Si2GaN (space group P63/mmc) was studied in ML-r²SCAN, where its lowest principal unscreened plasma frequency equals 2.0 eV.